Surrogate-model predictions

Formula, Functional, Remark, Work of separation [J/m^2]
delafossite PtCoO2 (0001)/trigonal CaZn2As2 (0001) stack, estimated r2SCAN+rVV10, this method failed a lab check: work of separation, 3.2
cubic RhSi (110)/marcasite-type NiSb2 (101) stack, estimated r2SCAN+rVV10, -, 1.7
P63/mmc AlTi4N3(0001) on I4/mmm Dy2O2Te(103), estimated r2SCAN+rVV10, this method failed a lab check: work of separation, 2.4
tetragonal Mo5Ge3 (101)/rhombohedral MgTiO3 (01-12) stack, estimated r2SCAN+rVV10, this method failed a lab check: work of separation, 1.7